Values estimated by a neural network for real and hypothetical materials (not simulated directly).

[ML-r2SCAN+rVV10 with HSE06 band edges] SnS2 monolayer contacted by Zn (0001) (remark: this method failed a lab check): electron barrier = 0.2 eV
[ML-HSE06] AlAsBaO5 (space group P3121) (remark: without LO-TO splitting): top optical phonon = 955 cm-1
[ML-r2SCAN] YC2 on BAs(001): interface energy = -0.1 J/m²
[ML-r2SCAN] Mg-Ga-Al compound Mg2GaAl2 (space group Cmmm): plasma frequency = 8.9 eV